# Predictions of a model fitted to DFT for known or invented materials (not simulated directly)

Formula & Method & Remark & Effective gate work function φ$_m$,eff [eV] \\
\hline
Ti3Cd on amorphous ZrO2 & ML-r²SCAN & a learned potential made the glass; this method failed a lab check & 3.7 \\
Zn$_3$In/a-SiO$_2$ interface & ML-r²SCAN & a learned potential made the glass; this method failed a lab check & 4.1 \\
Y$_3$Co/a-ZrO$_2$ interface, with 4.5 O/nm² at the interface & ML-r²SCAN & a learned potential made the glass; this method failed a lab check & 3.5 \\
Hf3Y on amorphous SiO2 & ML-r²SCAN & a learned potential made the glass; this method failed a lab check & 3.3 \\
CaZr/a-HfO$_2$ interface & ML-r²SCAN & a learned potential made the glass; this method failed a lab check & 3.3 \\
ZrSi$_3$/a-Al$_2$O$_3$ interface, with 4.5 O/nm² at the interface & ML-r²SCAN & a learned potential made the glass; this method failed a lab check & 4.0 \\
Ti3Ca on amorphous HfO2 with 4.5 O/nm² between them & ML-r²SCAN & a learned potential made the glass; this method failed a lab check & 3.3 \\
AuHf/a-ZrO$_2$ interface & ML-r²SCAN & a learned potential made the glass; this method failed a lab check & 3.7 \\
CaSi/a-ZrO$_2$ interface & ML-r²SCAN & a learned potential made the glass; this method failed a lab check & 3.6 \\
crystalline HfMg/a-ZrO$_2$ interface, with 2 O/nm² at the interface & ML-r²SCAN & a learned potential made the glass; this method failed a lab check & 3.5 \\
largely disordered TiAl/a-HfSiO$_4$ interface, with 2 O/nm² at the interface & ML-r²SCAN & a learned potential made the glass; this method failed a lab check & 4.0 \\
NiV/a-SiO$_2$ interface & ML-r²SCAN & a learned potential made the glass; this method failed a lab check & 4.2 \\
Mg3Mo on amorphous HfO2 with 2 O/nm² between them & ML-r²SCAN & a learned potential made the glass; this method failed a lab check & 3.4 \\
Bi$_3$Ba/a-ZrO$_2$ interface & ML-r²SCAN & a learned potential made the glass; this method failed a lab check & 3.7 \\
Be$_3$Ti/a-Al$_2$O$_3$ interface & ML-r²SCAN & a learned potential made the glass; this method failed a lab check & 3.8 \\
crystalline AlMo/a-Al$_2$O$_3$ interface, with 4.5 O/nm² at the interface & ML-r²SCAN & a learned potential made the glass; this method failed a lab check & 4.2 \\
crystalline MoTiN$_2$/a-HfO$_2$ interface & ML-r²SCAN & a learned potential made the glass; this method failed a lab check & 3.8 \\
Bi3Hf on amorphous Al2O3 with 7 O/nm² between them & ML-r²SCAN & a learned potential made the glass; this method failed a lab check & 4.7 \\
crystalline Pt$_3$Ir/a-HfO$_2$ interface & ML-r²SCAN & a learned potential made the glass; this method failed a lab check & 5.3 \\
crystalline Ta$_3$Sc/a-Al$_2$O$_3$ interface & ML-r²SCAN & a learned potential made the glass; this method failed a lab check & 3.7 \\
crystalline TaZr on amorphous ZrO2 & ML-r²SCAN & a learned potential made the glass; this method failed a lab check & 3.7 \\
largely disordered Cr3Ca on amorphous SiO2 & ML-r²SCAN & a learned potential made the glass; this method failed a lab check & 3.1 \\
PdSb/a-ZrO$_2$ interface & ML-r²SCAN & a learned potential made the glass; this method failed a lab check & 4.7 \\
largely disordered AuLa/a-Al$_2$O$_3$ interface, with 4.5 O/nm² at the interface & ML-r²SCAN & a learned potential made the glass; this method failed a lab check & 3.4 \\